Within ML-DFT (r2SCAN), a film of Mg₃La on Ge (110) is found to have an interfacial energy γ of -0.9 J m-2.
a film of GdB₆ on SiGe (001) was studied in ML-DFT (r2SCAN), where its interfacial energy γ equals 1.2 J m-2.
Within ML-DFT (r2SCAN), TaPd2 on GaN(000-1) is found to have an interfacial energy γ of 1.6 J m-2.
Within ML-DFT (r2SCAN), a film of Nb₅Si₃ on Ge (001) is found to have an interfacial energy γ of 1.3 J m-2.
a film of Ti₅Sn₃ on GaP (110) was studied in ML-DFT (r2SCAN), where its interfacial energy γ equals -0.3 J m-2.
Within ML-DFT (r2SCAN), a film of Zr₃Ga₂ on AlN (0001̄) is found to have an interfacial energy γ of 1.8 J m-2.
a film of Ta₅B₆ on ZnO (0001) was studied in ML-DFT (r2SCAN), where its interfacial energy γ equals -0.5 J m-2.
Within ML-DFT (r2SCAN), a film of PdSn₃ on AlN (0001̄) is found to have an interfacial energy γ of 1.7 J m-2.
Within ML-DFT (r2SCAN), a film of Hf₃Rh₅ on In₂AsP (110) is found to have an interfacial energy γ of 0.6 J m-2.
a film of Pd₂Ga on AlGaSb₂ (001) was studied in ML-DFT (r2SCAN), where its interfacial energy γ equals 0.4 J m-2.
a film of ErAu on 6H-SiC (0001) was studied in ML-DFT (r2SCAN), where its interfacial energy γ equals 1.5 J m-2.
Within ML-DFT (r2SCAN), PtGa2 on ZnTe(001) is found to have an interfacial energy γ of 0.8 J m-2.
Within ML-DFT (r2SCAN), Ti3Cu4 on Cd2SeTe(001) is found to have an interfacial energy γ of -0.2 J m-2.
Within ML-DFT (r2SCAN), a film of Hf₅Ge₃ on ZnO (0001̄) is found to have an interfacial energy γ of -3.1 J m-2.
a film of HfGa₃ on InGaAs₂ (110) was studied in ML-DFT (r2SCAN), where its interfacial energy γ equals 0.9 J m-2.
a film of PtGe₂ on AlSb (110) was studied in ML-DFT (r2SCAN), where its interfacial energy γ equals 0.3 J m-2.